Estimates from a network trained on simulations for real and hypothetical materials (not first-principles results).

formula & space group & method & result \\
\hline
SrPd4Si & P6/mmm & ML-r2SCAN & ω$_{p}$ 4.31 eV \\
Pnna GeAsSe(001) on Fd-3m Si(111), fit 3 & - & ML-r2SCAN+rVV10 with HSE06 band edges & valence band lineup (GeAsSe measured from Si) -0.61 eV \\